This document contains no calculations or measurements, only machine-learned estimates of what each named method would give. Some random noise has been added.

Result for the vacancy–Ni complex (V<sub>Ti</sub>–Ni<sub>Ti</sub>) in anatase TiO<sub>2</sub>, ML-estimated HSE06 level, binding energy E<sub>b</sub> (> 0 is attractive) for neutral pair from neutral constituents: about 0.0 eV.
Property: overall binding energy; system: a cluster of three Ge and one Zn substituted next to a vacancy in diamond cubic Si (Fd-3m) (remark: all defects neutral); ML-estimated HSE06 value: 3.4 eV.
The ML-estimated HSE06 data give the binding energy (positive if they attract) (between neutral defects) for a cobalt interstitial adjacent to a hydrogen interstitial in CuAu-I ordered InGaAs2 (P-4m2, tetragonal, compositionally ordered alloy) as 2.0 eV.
The ML-estimated r²SCAN+rVV10 work of separation after relaxation for the Ga(010)-on-Sr-terminated SrVO3(001) interface carrying boron at a dose of 1.4e15 cm^-2 (remark: this method has passed no lab check, and failed one on pairs that react) is about 1.6 J/m2.
ML-estimated r2SCAN interface segregation energy (referenced to the dopant inside the semiconductor, negative if the best interface site attracts it) for interstitial nickel at the buried interface of a-Y2O3-covered Si(001) (remark: an idealized interface; a learned potential made the glass): -0.5 eV.
For nickel at an interstitial site at the Ge(001) face beneath a layer of Pt3Sn (remark: an idealized interface), the ML-estimated r2SCAN minimum segregation energy (interface minus semiconductor interior, at the most favourable site) is about -1.4 eV.
The complex binding energy for neutral defects (positive if bound) that ML-estimated HSE06 assigns to the complex formed by ruthenium at a substitutional site and the aluminum interstitial (Ru_Si–Al_i) in Si is about 2.5 eV.
Result for an interface between IrO2 (rutile type) and SiGe(001) containing phosphorus at a site normally held by Si (remark: an idealized interface), ML-estimated r2SCAN level, segregation energy (dopant energy at the best interface site minus that inside the semiconductor): about -1.3 eV.
For the complex formed when oxygen at an interstitial site joins a complex of one vacancy and three Be on adjoining lattice sites in diamond-cubic germanium, the trapping energy (energy released when the neutral cluster binds one more neutral interstitial) at the ML-estimated HSE06 level of theory is 3.2 eV.
